In0.5625Ga0.4375As/In0.6875Al0.3125As on GaSb(001); ML-HSE06 + spin-orbit coupling (remark: this method failed a lab check); valence band offset E_v(In0.5625Ga0.4375As) − E_v(In0.6875Al0.3125As) 0.2 eV
ZnS0.5625Se0.4375/In0.5Al0.5As0.4375P0.5625 heterojunction, (110) orientation, at the in-plane lattice constant of GaP; ML-HSE06 + spin-orbit coupling (remark: this method failed a lab check); valence band offset E_v(ZnS0.5625Se0.4375) − E_v(In0.5Al0.5As0.4375P0.5625) -1.0 eV
InAs0.75P0.25/AlN0.5Sb0.5 heterojunction, (001) orientation, at the in-plane lattice constant of Zn0.4375Cd0.5625Se; ML-HSE06 + spin-orbit coupling (remark: this method failed a lab check); valence band offset E_v(InAs0.75P0.25) − E_v(AlN0.5Sb0.5) 0.1 eV
Zn0.3125Cd0.6875Se/Hg0.6875Mg0.3125S on Zn0.25Cd0.75Se(001); ML-HSE06 + spin-orbit coupling (remark: this method failed a lab check); valence band offset E_v(Zn0.3125Cd0.6875Se) − E_v(Hg0.6875Mg0.3125S) 0.2 eV
zinc selenide/ZnS0.4375Te0.5625 heterojunction, (001) orientation, at the in-plane lattice constant of GaAs0.4375P0.5625; ML-HSE06 + spin-orbit coupling (remark: this method failed a lab check); valence band offset E_v(ZnSe) − E_v(ZnS0.4375Te0.5625) -0.7 eV
gallium arsenide/Al0.8125Ga0.1875P heterojunction, (001) orientation, at the in-plane lattice constant of Ge; ML-HSE06 + spin-orbit coupling (remark: this method failed a lab check); valence band offset E_v(GaAs) − E_v(Al0.8125Ga0.1875P) 0.8 eV
GaAs0.125Sb0.875/In0.75Ga0.25P heterojunction, (001) orientation, at the in-plane lattice constant of InP; ML-HSE06 + spin-orbit coupling (remark: this method failed a lab check); valence band offset E_v(GaAs0.125Sb0.875) − E_v(In0.75Ga0.25P) 1.1 eV
magnesium telluride/Cd0.5625Mg0.4375Te heterojunction, (110) orientation, at the in-plane lattice constant of InSb; ML-HSE06 + spin-orbit coupling (remark: this method failed a lab check); valence band offset E_v(MgTe) − E_v(Cd0.5625Mg0.4375Te) -0.4 eV
In0.1875Ga0.8125As/In0.3125Ga0.6875As0.9375P0.0625 on In0.75Al0.25As(001); ML-HSE06 + spin-orbit coupling (remark: this method failed a lab check); valence band offset E_v(In0.1875Ga0.8125As) − E_v(In0.3125Ga0.6875As0.9375P0.0625) 0.0 eV
In0.25Al0.75P/MgS0.3125Se0.6875 heterojunction, (110) orientation, at the in-plane lattice constant of In0.625Al0.375As; ML-HSE06 + spin-orbit coupling (remark: this method failed a lab check); valence band offset E_v(In0.25Al0.75P) − E_v(MgS0.3125Se0.6875) 1.4 eV
In0.375Ga0.625As0.875Sb0.125/Al0.25Ga0.75As0.6875Sb0.3125 heterojunction, (001) orientation, at the in-plane lattice constant of GaAs; ML-HSE06 + spin-orbit coupling (remark: this method failed a lab check); valence band offset E_v(In0.375Ga0.625As0.875Sb0.125) − E_v(Al0.25Ga0.75As0.6875Sb0.3125) 0.0 eV
AlP0.25Sb0.75/In0.6875Ga0.3125As0.5625Sb0.4375 on GaSb(001); ML-HSE06 + spin-orbit coupling (remark: this method failed a lab check); valence band offset E_v(AlP0.25Sb0.75) − E_v(In0.6875Ga0.3125As0.5625Sb0.4375) -0.3 eV